Surrogate-model predictions

| Crystal | Space group | Case | Functional | Result |
|---|---|---|---|---|
| ZrO2 | P21/c | barium migration by the interstitial mechanism, monoclinic, charge +2 | ML-estimated r2SCAN | diffusion barrier 2.06 eV |
| SiGe, ordered as zinc blende (the real alloy is random) | - | Ni interstitial in the +1 charge state | ML-HSE06 | migration barrier 0.34 eV |
| hafnon, HfSiO4 | - | +1 state of Ti on interstitial sites | ML-r2SCAN | kinetic barrier to long-range diffusion 0.55 eV |
| BAs | F-43m | interstitial titanium diffusion, zinc-blende, charge +4 | estimated r2SCAN | rate-limiting migration barrier 2.79 eV |
| rhombohedral LaAlO3 | - | diffusing Sc interstitials carrying total charge +3 | estimated HSE06 | diffusion barrier 1.83 eV |
| SnO2 | - | +2 state of C on interstitial sites, rutile | ML-estimated HSE06 | migration enthalpy 1.37 eV |
| Ga2O3 | - | 0 state of Te in interstitial configuration, β-phase | estimated r2SCAN | energy barrier for diffusion (excluding formation) 0.47 eV |
| SiC | F-43m | Ru_C-V_C pair in the -2 charge state, 3C | estimated HSE06 | kinetic barrier to long-range diffusion 4.69 eV |